Surrogate-model predictions

Crystal; Space group; System; Functional; Remark; Transition level above valence band (+1/0) [eV]
monoclinic HfO2; P2_1/c, No. 14; Re incorporated on the Hf sublattice paired with F incorporated on the O sublattice; ML-predicted HSE06; shallow levels aren't counted; 4.53